Surrogate-model predictions for materials that may not exist (not first-principles results).

When Pd2TiTe3 in P21/m is calculated with ML-HSE06 hybrid DFT, the predicted band gap is 0.0 eV. We ran ML-r2SCAN meta-GGA on H in Ag at 600 K and found that its free energy of segregation to grain boundaries is 0.0 eV. We ran ML-r2SCAN+rVV10 with HSE06 band edges on K(110) bonded to LaInO3(001) and found that its electron barrier is 0.9 eV. We ran ML-r2SCAN meta-GGA on SrBi2NiTe5 in P6/mmm and found that its predicted band gap is 0.0 eV. We ran ML-r2SCAN meta-GGA on YPb2NbO8 in I-4m2 and found that its predicted band gap is 1.3 eV. We ran ML-r2SCAN meta-GGA on a (10-1)-oriented CaNd2Er2O7 surface in P21/c (remark: 4f levels left out) and found that its ionization potential is 5.1 eV. We ran ML-r2SCAN meta-GGA on a CoSn2 contact on GaN(10-10) and found that its interface energy is 1.4 J/m². When TlTi2OS2 in Pmma is calculated with ML-r2SCAN meta-GGA, the predicted band gap is 0.0 eV. We ran ML-r2SCAN+rVV10 on Ca2La2S5 in Cmce (T = 300 K) and found that its isotopically pure lattice thermal conductivity is 1.8 W/(m K). When CaTiSO6 in P-31c is calculated with ML-r2SCAN meta-GGA, the hole mass is 6 m_e. We ran ML-r2SCAN meta-GGA on the (101) surface of Y5Ru2Sb in I4/mcm and found that its surface energy is 1.0 J/m². When a (10-11)-oriented Al6Ru2Se19 surface in P3c1 is calculated with ML-r2SCAN meta-GGA, the ionization potential is 5.3 eV. When Mn2FeSn3SbO12 in Pnc2 is calculated with ML-r2SCAN+U, the shear modulus is 77 GPa. We ran ML-HSE06 hybrid DFT on LaHfTeO6 in C2 and found that its electronic permittivity is 4.0. We ran ML-r2SCAN, from the Fermi surface on Y9Mn3Fe9Au in P31m and found that its mean plasma frequency is 1.6 eV. We ran ML-r2SCAN meta-GGA on the (231) surface of PTeCl9 in Ima2 and found that its surface energy is 0.0 J/m². When amorphous HfO2–Nb2O5–ZrO2 (55.5 mol% HfO2, 15.6 mol% Nb2O5, 28.9 mol% ZrO2) is calculated with ML-r2SCAN with HSE06's shift (remark: a learned potential made the glass; this method failed a lab check), the predicted Tauc gap is 4.4 eV. When monolayer GeS on Au(100) is calculated with ML-r2SCAN+rVV10, the unrelaxed work of separation is 1.0 J/m². When amorphous Hf82Ti13Sr5 oxide is calculated with ML-r2SCAN+rVV10 (remark: a learned potential made the glass), the formation energy is -3.7 eV/atom. We ran ML-r2SCAN+rVV10 on SrHI in P4/nmm and found that its mean electron mass is 0.5 electron masses. We ran ML-r2SCAN+rVV10 on monolayer Sb2Te3 on Ca2N and found that its unrelaxed work of separation is 2.0 J/m². We ran ML-r2SCAN meta-GGA on Nb70Fe11Si10B9 glass (at.%) (remark: a learned potential made the glass) and found that its density is 7.7 g/cm³. When Zr3Mn2Au4 in C2/m is calculated with ML-r2SCAN meta-GGA, the energy of formation is -0.5 eV per atom. We ran ML-r2SCAN+U on Ni6AgMo2O12 in C2/c and found that its mean electron mass is 5 electron masses. We ran ML-r2SCAN+rVV10 with HSE06 band edges on Sb on In's site in Al16In7GaSb24 in P63mc (remark: further charges may be stable) and found that its transition level above valence band (+1/0) is 0.7 eV. We ran ML-r2SCAN meta-GGA on NbB on 6H-SiC(0001) and found that its interface energy is 2.8 J/m². We ran an ML model of a dielectric-dependent hybrid+SOC on the interface of LaYO3 with KTaO3 on a (001) PrScO3 substrate (remark: this method failed a lab check) and found that its electron barrier from the first layer into the second is -3.1 eV. We ran ML-r2SCAN meta-GGA on the (0001) surface of NdZnPO in R-3m (from the bulk band edges) (remark: 4f levels left out) and found that its ionization potential is 4.5 eV. When a (110)-oriented K2ZnGeO4 surface in Pca21 (from the bulk band edges) is calculated with ML-HSE06 hybrid DFT, the ionization potential is 5.5 eV. When Ca2ZnS3 in Cc is calculated with ML-r2SCAN+rVV10, averaged at 300 K, the mean hole mass is 1.8 mₑ. When Si_Ga in GaSb in F-43m is calculated with ML-DD-RSH-CAM (remark: further charges may be stable), the transition level above valence band (+1/0) is 1.0 eV. We ran ML-r2SCAN+rVV10 on InSbS3 in Cmc21 (remark: without LO-TO splitting) and found that its top optical phonon is 323 cm⁻¹.